A machine-learned model estimated all of the following values to approximate the stated functional; they are not calculations or measurements. Some random noise has been added.

When one vanadium atom in an interstitial position held at a cluster of one Bi substituted next to a vacancy in silicon-I is treated with surrogate HSE06 hybrid DFT, the interstitial binding energy (relative to the existing neutral cluster and a distant neutral interstitial, positive if bound) is about 2.2 eV.
According to surrogate r2SCAN meta-GGA, the solute segregation energy (energy with the dopant at its preferred interface site less that with it in the semiconductor) for niobium at an interstitial site placed at the HfW$_{2}$ (relaxed from COD 1538989)-on-silicon (110) interface (remark: an idealized interface) equals -3.1 eV.
For the work of adhesion (energy per area to part the interface into relaxed surfaces, leaving the impurity where the energy is lower) for the cadmium (0001)/calcium oxide (110) interface with 8.8 atoms of carbon per square nanometre (remark: this method failed a lab check: a work of adhesion's change between two substrates), the surrogate r2SCAN+rVV10 value is 0.5 J/m².
For a phosphorus–ruthenium defect pair (P_Ca–Ru_i) in fluorite calcium difluoride, we find the surrogate HSE06 hybrid DFT binding energy (neutral defects, energy released on pairing) to be about 4.16 eV.
According to surrogate HSE06 hybrid DFT, the binding energy (positive if they attract) (between neutral defects) for the (Zn<sub>Zr</sub> + Cu<sub>i</sub>) complex in zircon (ZrSiO<sub>4</sub>) equals 6.0 eV.
Surrogate r2SCAN+rVV10 predicts the relaxed separation work (lower of the values for leaving the impurity on the film or on the substrate) for ruthenium aluminide (110) on rhenium diboride (11$\bar{2}$0) with boron at an areal density of 4.0 nm^-2 between them (remark: this method has passed no lab check, and failed one on pairs that react) to be about 5.33 J/m².
Applied to the Fe_i defect trapped by a single C3V defect in α-germanium, surrogate HSE06 hybrid DFT gives the trapping energy (energy released when the neutral cluster binds one more neutral interstitial) as 3.3 eV.
Surrogate HSE06 hybrid DFT predicts the pairing energy (positive means attraction) for neutral defects for a pair made of an interstitial vanadium atom and an interstitial chromium atom in Si-I to be 1.01 eV.
